Surrogate-model predictions

When the tetragonal dihafnium silicide (101)/cubic lead(100) interface is calculated with ML-estimated r2SCAN+rVV10, the work of separation is 1.97 J/m².

When I4/mcm Mo2B(001) on P4/nmm CaHCl(001) is calculated with ML-estimated r2SCAN+rVV10 (remark: this method failed a lab check: work of separation), the work of separation is 0.57 J/m².

When K(110) on Ta2Si(101) (CuAl2 structure) is calculated with ML-estimated r2SCAN+rVV10 (remark: this method has passed no lab check, and failed one on pairs that react), the work of separation is 0.96 J/m².

When the tetragonal Ca4As2O(001)/cubic indium arsenide (110) interface is calculated with ML-estimated r2SCAN+rVV10, the work of separation is 0.55 J/m².

When the trigonal neodymium oxyselenide (0001)/monoclinic lanthanum niobate (110) interface is calculated with ML-estimated r2SCAN+rVV10, the work of separation is 1.08 J/m².

When the hexagonal LaZn5(10-10)/hexagonal strontium(10-10) interface is calculated with ML-estimated r2SCAN+rVV10, the work of separation is 1.64 J/m².

When Pa-3 PdSb2(111) on R-3m Bi(0001) is calculated with ML-estimated r2SCAN+rVV10, the work of separation is 1.18 J/m².

We ran ML-estimated r2SCAN+rVV10 on Pnma SrNbO3(010) on Fm-3m NaCl(100) (remark: this method failed a lab check: work of separation) and found that its work of separation is 1.13 J/m².

When the orthorhombic copper monotelluride (001)/hexagonal yttrium diboride (10-11) interface is calculated with ML-estimated r2SCAN+rVV10, the work of separation is 1.17 J/m².

When the hexagonal niobium diselenide (0001)/hexagonal aluminum diboride (0001) interface is calculated with ML-estimated r2SCAN+rVV10, the work of separation is 1.01 J/m².

When the tetragonal Mn3Ga(001)/cubic lithium(100) interface is calculated with ML-estimated r2SCAN+rVV10, the work of separation is 1.93 J/m².

We ran ML-estimated r2SCAN+rVV10 on the orthorhombic copper monotelluride (001)/tantalum nitride (10-10) [P-62m] interface and found that its work of separation is 1.66 J/m².

We ran ML-estimated r2SCAN+rVV10 on the tetragonal copper dialuminide (110)/cubic ThRh3(100) interface and found that its work of separation is 5.88 J/m².

We ran ML-estimated r2SCAN+rVV10 on the hexagonal titanium(0001)/cubic YIr2(110) interface and found that its work of separation is 5.3 J/m².

We ran ML-estimated r2SCAN+rVV10 on the tetragonal Ti3Ge(110)/orthorhombic titanium digermanide (010) interface and found that its work of separation is 2.85 J/m².

We ran ML-estimated r2SCAN+rVV10 on P-3m1 Sc2C(01-11) on I4/mmm MoSi2(001) and found that its work of separation is 3.86 J/m².

We ran ML-estimated r2SCAN+rVV10 on the trigonal lead metaantimonate (10-12)/orthorhombic cadmium diphosphide (100) interface and found that its work of separation is 1.34 J/m².

We ran ML-estimated r2SCAN+rVV10 on the cubic CoGa(111)/cubic indium phosphide (111)B interface (remark: this method failed a lab check: work of separation) and found that its work of separation is 3.11 J/m².

We ran ML-estimated r2SCAN+rVV10 on the tetragonal tantalum phosphide (101)/cubic scandium trialuminide (111) interface and found that its work of separation is 2.64 J/m².

When Cmcm ZrSi(010) on P63/mmc Ti(0001) is calculated with ML-estimated r2SCAN+rVV10, the work of separation is 4.34 J/m².

When the tetragonal tungsten monoboride (001)/tetragonal PaAs2(001) interface is calculated with ML-estimated r2SCAN+rVV10, the work of separation is 2.22 J/m².

When the tetragonal platinum manganese (101)/trigonal aluminum phosphate (10-10) interface is calculated with ML-estimated r2SCAN+rVV10 (remark: this method failed a lab check: work of separation), the work of separation is 0.7 J/m².

We ran ML-estimated r2SCAN+rVV10 on the orthorhombic silver metagermanate (011)/orthorhombic silver metasilicate (011) interface and found that its work of separation is 1.94 J/m².

When I41md NbP(101) on P63/mmc K3P(0001) is calculated with ML-estimated r2SCAN+rVV10 (remark: this method failed a lab check: work of separation), the work of separation is 0.87 J/m².